non-crystalline Hf0.64Ba0.36O1.13N0.34 | ML-r2SCAN+rVV10 (remark: a learned potential made the glass) | Young's modulus (Y) 83 GPa
amorphous Fe66B20Nb14 | ML-r²SCAN (remark: a learned potential made the glass; the modulus is about 15% above a fully relaxed glass's) | Young's modulus (Y) 169 GPa
non-crystalline HfO2–SiO2–Lu2O3–Al2O3 (70.7 mol% HfO2, 18.8 mol% SiO2, 6.1 mol% Lu2O3, 4.4 mol% Al2O3) | ML-r2SCAN+rVV10 (remark: a learned potential made the glass) | Young's modulus (Y) 129 GPa
non-crystalline Te62Sb21As17 | ML-r2SCAN+rVV10 (remark: a learned potential made the glass) | Young's modulus (Y) 20.8 GPa
a-Ta38Hf29Cu24Ti9 | ML-r²SCAN (remark: a learned potential made the glass; the modulus is about 15% above a fully relaxed glass's) | Young's modulus (Y) 103 GPa
amorphous W at 3.219 g/cm³ | ML-r2SCAN+rVV10 (remark: a learned potential made the glass) | Young's modulus (Y) 449 GPa
non-crystalline SnO2–In2O3–Al2O3 (63 mol% SnO2, 21.2 mol% In2O3, 15.8 mol% Al2O3) | ML-r2SCAN+rVV10 (remark: a learned potential made the glass) | Young's modulus (Y) 127 GPa
non-crystalline B2O3–SiO2–MgO (47.1 mol% B2O3, 27.9 mol% SiO2, 25 mol% MgO) | ML-r2SCAN+rVV10 (remark: a learned potential made the glass) | Young's modulus (Y) 45.8 GPa